Estimated by a model fitted to DFT

zinc-blende ZnS (F-43m), Cu at a site normally held by Zn with C at an interstitial site as its nearest neighbour
functional: ML-estimated HSE06
remark: shallow levels aren't counted
E(0/-1) − E_VBM: 1.73 eV

3C-SiC (F-43m), complex of a carbon atom occupying a silicon site and yttrium replacing a silicon atom
functional: estimated HSE06
remark: shallow levels aren't counted
E(+1/0) − E_VBM: 0.24 eV